Machine-learning estimates, not calculations

compound & symmetry & system & method & remark & result \\
\hline
ZB AsGa & - & Fe interstitial paired with a Li interstitial (Fe_{i}–Li_{i}) & surrogate DFT-HSE06 & - & Eb for neutral defects (isolated defects minus complex) 0.14 eV \\
anatase O2Ti & I41/amd & Ag substitutional on Ti paired with a Hf substitutional on Ti (Ag_{Ti}–Hf_{Ti}) & ML-estimated DFT-HSE06 & - & Eb for neutral defects (isolated defects minus complex) 0.04 eV \\
monoclinic HfO2 & - & F substitutional on O paired with a Fe substitutional on Hf (F_{O}–Fe_{Hf}) & surrogate DFT-HSE06 & - & Eb for Fermi level at the host's own trapped hole's level (isolated defects minus complex) -0.17 eV \\
c-In2O3 & - & B substitutional on In paired with a Zr substitutional on In (B_{In}–Zr_{In}) & estimated DFT-HSE06 & shallow levels aren't counted & trap level Et − Ev (2+/+) 0.42 eV \\